- Cr1 Mg1 O12 P3 Ti1 (Imma, no. 74): ML-r2SCAN+U estimated least direct gap slope with log volume 0.31 eV
- Bi3 H11 O8 P11 Y1 (P-1, no. 2): ML-r2SCAN+rVV10 estimated least direct gap slope with log volume 1.92 eV
- Sc4GeS8 (F222): ML-DFT (r2SCAN) estimated least direct gap slope with log volume 2.13 eV
- Ba4GdCo3O12 (P1): ML-r2SCAN+U estimated least direct gap slope with log volume 2.12 eV
- La1 Mn1 O8 Sb2 (I-4m2, no. 119): ML-r2SCAN+U estimated least direct gap slope with log volume -2.26 eV
- Ca1 Ni1 O1 Te1 (P2<sub>1</sub>/m, no. 11): ML-DFT (r2SCAN) estimated least direct gap slope with log volume 0.81 eV
- Cd2 Ge1 Se4 (I-42m, no. 121): ML-r2SCAN+rVV10 estimated least direct gap slope with log volume -1.10 eV
- ordered LiCd<sub>0.5</sub>Zn<sub>1.5</sub>GaS<sub>4</sub> (C2, no. 5): ML-DFT (r2SCAN) estimated least direct gap slope with log volume -3.86 eV